Estimates, from a fitted model

Columns: ML-estimated Poisson coefficient; ML-estimated Debye temperature θ_D [kelvin]; ML-estimated total thermal conductivity [W/(m K)]; ML-estimated highest Γ-point phonon frequency [cm⁻¹]
Li<sub>3</sub>NbAs<sub>2</sub>O<sub>9</sub> = 0.24, 448, 2.62, 947
HgF<sub>0.3</sub>I<sub>1.7</sub> (space group Pnma) = 0.31, 95.4, 0.375, 286
Si<sub>3</sub>BW<sub>5</sub> = 0.28, 433, 17.1, 589
MgMn<sub>2</sub> (space group P6<sub>3</sub>/mmc) = 0.22, 414, 10.6, 324
Ge<sub>6</sub>TeSe<sub>5</sub> = 0.27, 220, 0.85, 198
PZn<sub>4</sub>Al (space group F-43m) = 0.27, 312, 4.63, 337
Ba6Gd2Ge4O17 = 0.30, 343, 2.08, 802
B<sub>2</sub>HoNbO<sub>7</sub> (space group Cmcm) = 0.28, 523, 2.27, 1390
TmNiGa (space group P-62m) = 0.32, 279, 14.3, 237
TaMnCr (space group Im-3m) = 0.24, 413, 19.2, 341
TiV2 (space group Fd-3m) = 0.38, 294, 15.5, 306
RbY<sub>2</sub>INCl<sub>3</sub> = 0.29, 185, 0.97, 577
Si<sub>0.285</sub>Ge<sub>0.665</sub>Se = 0.25, 206, 1.61, 425
Ba<sub>2</sub>HfI<sub>8</sub> = 0.29, 116, 0.335, 171
ordered CdTe<sub>0.6</sub>Se<sub>0.4</sub> = 0.35, 167, 2.63, 180
YSiN2 = 0.24, 586, 14.4, 901
K<sub>0.08</sub>Na<sub>0.92</sub>Cl = 0.26, 304, 3.90, 191
SrDy<sub>2</sub>V<sub>2</sub>O<sub>7</sub> = 0.29, 453, 2.89, 689
SrCa<sub>2</sub>In<sub>5</sub>Au<sub>3</sub> = 0.29, 208, 24.2, 187
Ti<sub>2</sub>CSe = 0.20, 621, 21.2, 593
Hf<sub>1.2</sub>Zr<sub>0.8</sub>SnC = 0.25, 359, 27.1, 544
TiNbV<sub>0.99</sub>Cr<sub>0.01</sub> = 0.36, 273, 14.6, 293
B<sub>2</sub>Mn<sub>2</sub>Sc = 0.18, 646, 23.8, 675
Cu<sub>3</sub>FeC<sub>6</sub>N<sub>6</sub> = 0.36, 278, 2.59, 2101
Ca<sub>0.15</sub>Yb<sub>0.85</sub>Co<sub>2</sub> = 0.32, 263, 13.1, 276
Mn<sub>1.071</sub>Ag<sub>0.012</sub>Cu<sub>0.008</sub>Zn<sub>0.009</sub>Te = 0.31, 191, 2.10, 195
F<sub>2</sub> = 0.27, 157, 2.33, 1108
Ge<sub>0.95</sub>Si<sub>0.05</sub> (space group Fd-3m) = 0.21, 372, 17.6, 391
Pd1.0125Mn0.975Te0.4125Se0.6 (space group F-43m) = 0.38, 183, 1.48, 225
Zr<sub>1.69</sub>Ni<sub>2</sub>Sn<sub>1.31</sub> = 0.30, 353, 11.6, 250
PrH2ClO2 = 0.29, 349, 1.64, 2416
V0.2Cu0.8Pd3 = 0.35, 291, 37.9, 234